Within ML-r²SCAN, a neutral vacancy on the Mg sublattice in CaLa2Mg2O6 (I4/mmm, #139) (Mg-rich chemical potentials) is found to have a defect formation energy of 7.2 eV.
Within ML-r2SCAN with HSE06 band edges, interstitial H in Y3NbO7 (C2221) (in the growth that favours it most) (remark: further charges may be stable) is found to have a defect formation enthalpy with the Fermi energy at midgap of 0.3 eV.